Estimates for ideal, clean interfaces

ML-predicted r2SCAN+rVV10 predicts that Pm-3n V3Ge(110) on Im-3m Nb(110) has a work per unit area to separate the interface into two free surfaces of 4.83 J/m2. ML-predicted r2SCAN+rVV10 predicts that CaAl4O7(100) with a MgB2(10-10) overlayer (remark: this method failed a lab check: work of separation) has a work per unit area to separate the interface into two free surfaces of 1.4 J/m2.